Surrogate-model predictions

ZrGeO₄ (112)/AgAlTe₂ (101) was studied in surrogate r2SCAN+rVV10, where its work of separation equals 0.74 J/m².

Mo₃Ga (110)/Co₂MnSi (110) was studied in surrogate r2SCAN+rVV10, where its work of separation equals 4.44 J/m².